Learned estimates of DFT results for real and hypothetical materials (not calculations):

compound  space group  functional  bulk modulus B_0 [GPa]
CuRh3Y4  P4/mmm  ML-r2SCAN  105
CsCoF4·2H2O  C2/c  ML-r2SCAN+U  28.5
Sm2Na2Si3  Amm2  ML-r2SCAN  51.8
Zn2CoHf  Pmmn  ML-r2SCAN  127
SrGe6Zn2  P4/mmm  ML-r2SCAN  62
Ba6Sb2N  Cmce  ML-r2SCAN+rVV10  22.4
Pd2Sr3O7  I4/mmm  ML-r2SCAN  141
BiIn3ThY2O8  P2  ML-r2SCAN  64
MgAgSr2  Fm-3m  ML-r2SCAN  24.9
Mn2ScRaO5  Pmma  ML-r2SCAN+U  129
ScSi5N4  C2/m  ML-PBEsol  159
Cr3ZrGe2  R3  ML-r2SCAN  94
Ga6Ta20Mg4C5  Pm  ML-r2SCAN  174
Nb2MgPbC6  Pmn21  ML-r2SCAN  131
RaClF  Pnma  ML-r2SCAN  40.8
Ni3Pt2O9H4  I4/mmm  ML-r2SCAN  139